BiMo gate on a-HfO2 / ML-r2SCAN (remark: a learned potential made the glass; this method failed a lab check) / effective work function (EWF): 4.24 eV
1L MoTe2/Rh(100) interface / ML-r2SCAN+rVV10 with HSE06 band edges (remark: this method failed a lab check) / Schottky barrier height for electrons: 0.79 eV
BaCa2O3 in P-3m1 / ML-r2SCAN / optical dielectric constant: 3.75
interface of AlP with In0.0625Al0.875Ga0.0625Sb on a (110) Hg0.1875Cd0.8125Se substrate / ML-HSE06+SOC (remark: this method failed a lab check) / valence-band edge of the first layer above that of the second layer: -0.79 eV